{"formula": "Pnnm CaCl2(010) on F-43m NbFeSb(110), fit 2", "xc": "ML-r2SCAN+rVV10 with HSE06 band edges", "valence band lineup (CaCl2 measured from NbFeSb) [eV]": -3.9}